{"formula": "InₓAl₁₋ₓP (x = 0.9375)/GaAs₀.₄₃₇₅P₀.₁₈₇₅Sb₀.₃₇₅ heterojunction, strained to InP (001)", "xc": "ML-HSE06 + spin-orbit coupling", "remark": "this method failed a lab check", "hole barrier from In₀.₉₃₇₅Al₀.₀₆₂₅P into GaAs₀.₄₃₇₅P₀.₁₈₇₅Sb₀.₃₇₅ [eV]": -0.8}
{"formula": "amorphous La-Al-Ti-O (cation ratio La:Al:Ti = 41:35:24)", "xc": "ML-r²SCAN+rVV10", "remark": "a learned potential made the glass", "Young's modulus of elasticity [GPa]": 97}
{"formula": "tetragonal Be₄SiP₄", "sg": "P-42m", "case": "P vacancy defect", "xc": "ML-DD-RSH-CAM", "remark": "further charges may be stable", "(0/-) thermodynamic transition level above the valence band edge [eV]": 1.3}
{"formula": "AlₓGa₁₋ₓN (x = 0.4375)/In₀.₁₈₇₅Al₀.₄₃₇₅Ga₀.₃₇₅N heterojunction, strained to GaN (0001)", "xc": "ML-HSE06 + spin-orbit coupling", "remark": "this method failed a lab check", "hole barrier from Al₀.₄₃₇₅Ga₀.₅₆₂₅N into In₀.₁₈₇₅Al₀.₄₃₇₅Ga₀.₃₇₅N [eV]": -0.2}
{"formula": "monoclinic La₈Ge₂Sn", "sg": "C2/m", "xc": "ML-r2SCAN meta-GGA", "modulus of rigidity [GPa]": 18}
{"formula": "orthorhombic Zn₂SnO₄(111) slab", "sg": "Cmmm", "case": "from the bulk band edges", "xc": "ML-r2SCAN meta-GGA", "VBM depth below vacuum [eV]": 6.5}
{"formula": "monoclinic Ba₂SnTe₂Se₂", "sg": "P2₁/m", "xc": "ML-r²SCAN and r²SCAN+rVV10", "electronic part of the relative permittivity (εel)": 6.5}
{"formula": "HgZnS2", "sg": "Pmn21", "case": "interstitial H", "xc": "ML-r²SCAN with HSE06 band edges", "remark": "further charges may be stable", "(+/0) thermodynamic transition level above the valence band edge [eV]": 1.5}
{"formula": "RhTe₂/MoSi₂N₄ monolayer junction", "xc": "ML-r²SCAN+rVV10 with HSE06 band edges", "remark": "this method failed a lab check", "n-type Schottky barrier [eV]": 1.4}
{"formula": "hexagonal Y₂Zr₃Sr", "sg": "P6₃/mmc", "xc": "ML-r2SCAN meta-GGA", "plasma energy [eV]": 2.2}
{"formula": "beta-Hf", "case": "isolated Au solute atom", "xc": "ML-r2SCAN meta-GGA", "solution enthalpy referenced to the pure solute element [eV]": -0.7}
{"formula": "MgZn2As2", "sg": "P-3m1", "xc": "ML-r2SCAN meta-GGA", "electronic part of the relative permittivity (εel)": 13}
{"formula": "PdSi2O6", "sg": "C2/c", "case": "neutral O vacancy, O-rich", "xc": "ML-r²SCAN+U", "defect formation enthalpy ΔHf [eV]": 2.4}
{"formula": "BaSnO₃/NaSbO₃ heterojunction, strained to SrTiO₃ (001)", "xc": "an ML model of a dielectric-dependent hybrid + spin-orbit coupling", "remark": "this method failed a lab check", "hole barrier from BaSnO₃ into NaSbO₃ [eV]": 0.3}
{"formula": "film of rhombohedral AlF₃(11-20) on monoclinic TiS₃(001)", "xc": "ML-r²SCAN+rVV10 with HSE06 band edges", "hole barrier from AlF₃ into TiS₃ [eV]": -6.9}
{"formula": "CoAl(110) in contact with NaTaO₃(010)", "xc": "ML-r²SCAN+rVV10", "remark": "this method failed a lab check", "interfacial cleavage energy [J/m²]": 0.6}
{"formula": "monoclinic Cs₃CeY₂Se₆", "sg": "C2/m", "case": "Yᵢ diffusion, ion charge: 2, path: the easiest", "xc": "ML-r²SCAN+rVV10 on a learned potential's paths", "migration barrier [eV]": 1.6}
{"formula": "amorphous S-Ge (12 at.% Ge, balance S)", "xc": "ML-HSE06 hybrid DFT", "remark": "a learned potential made the glass", "predicted energy gap excluding band tails [eV]": 3.2}
{"formula": "cubic Cs₂AsCuCl₆", "sg": "Fm-3m", "xc": "an ML model of an optimally tuned hybrid with spin-orbit coupling", "predicted band gap [eV]": 2.0}
{"formula": "Fm-3m RbF(100) on P6/mmm Li3N(10-10)", "xc": "ML-r²SCAN+rVV10 with HSE06 band edges", "hole barrier from RbF into Li₃N [eV]": -5.6}
{"formula": "K3SiF7", "sg": "P4/mbm", "case": "(100) surface", "xc": "ML-r2SCAN meta-GGA", "VBM depth below vacuum [eV]": 6.3}
{"formula": "rhombohedral BaCdHf₇O₁₆", "sg": "R3", "case": "neutral O vacancy defect, O-rich conditions", "xc": "ML-r2SCAN meta-GGA", "defect formation enthalpy ΔHf [eV]": 5.3}
{"formula": "tetragonal Cu₂ZnGeSe₄", "sg": "I-42m", "case": "Sb-for-Ge substitution", "xc": "ML-HSE06 hybrid DFT", "remark": "further charges may be stable", "(+/0) thermodynamic transition level above the valence band edge [eV]": 0.6}
{"formula": "triclinic Os₂(Se₂)(SeH)₂", "sg": "P1", "xc": "ML-r²SCAN+rVV10", "conduction-band effective mass [mₑ]": 0.8}